Surrogate-model predictions

Pm-3m TiRe(100) on Fm-3m GdSb(100) by ML-estimated r2SCAN+rVV10 -> work of separation per unit area 3.33 J/m2
RuO2(110) [P4_2/mnm] with a Ti2C(100) [Fd-3m] overlayer by ML-estimated r2SCAN+rVV10 -> work of separation per unit area 6.81 J/m2